Estimates, from a fitted model

For each compound: ML-estimated static dielectric constant; ML-estimated band-gap energy [eV]; ML-estimated T_m [kelvins]; ML-estimated thermal conductivity [W/(m K)]
HfZnNb2O8 24, 4.09, 1788, 1.86
Mg3TeO6 9, 4.56, 2104, 5.7
Ge0.2Ti0.05Zr0.25Hf0.25Sn0.25Se2 26, 0.91, 1201, 1.03
Ba2Si2NiO7 9, 4.76, 1987, 2.75
Ti0.19Sn0.81PbO3 (P4mm) 170, 3.43, 1376, 1.96
MgNbAgO4 13, 3.26, 1478, 1.66
Sr2PrNbO6 33, 3.81, 2461, 1.71
Nd4Ga2O9 14, 4.78, 2174, 3.97
K3InBr6 6.9, 3.47, 795, 0.64
Sr3Nb2CoO9 32, 2.39, 2049, 1.95
BaPtSe3 17, 0.99, 1279, 1.02
RbTiFeO4 12, 2.42, 1450, 2.56
Y3ONSe2 (No. 12) 16, 2.47, 1992, 3.01
Ca3NiO4 12, 3.52, 2411, 7.4
Be0.14Sr0.86O 14, 5.32, 2215, 2.92
Sr2EuNbO6 32, 3.46, 2368, 2.43
Ba2NbInN0.0007B0.0353O6.05 29, 3.59, 2223, 3.56
ErTiNbS6 38, 0.74, 1508, 1.74
Sr2CaSi2O7 9, 6.86, 1929, 1.91
CrPbS4 24, 0.97, 1087, 1.65
NiY2S4 16, 1.30, 1683, 1.88
ErO6TaZr (No. 62) 26, 4.40, 2369, 2.50
Ca6Nb6Zn2SiO25 27, 4.00, 1661, 1.34
HoTiSbO6 19, 3.35, 1967, 4.01
GdLuO3 23, 5.77, 2576, 2.45
Ba2YNb0.99Ta0.01Ce0.016O6.032 43, 3.81, 2703, 3.15
Dy2TiBiSbO9 40, 3.09, 1728, 1.20
K3PO4 (Cccm) 6.8, 6.20, 1312, 1.66
V2ZnH4O8 (No. 62) 9, 2.94, 790, 1.92
CaW0.95Mo0.05O4 11, 4.63, 1715, 3.20
SrSnGeO5 14, 4.26, 1804, 3.22
SrMn2Si2O7 9, 4.58, 1616, 1.92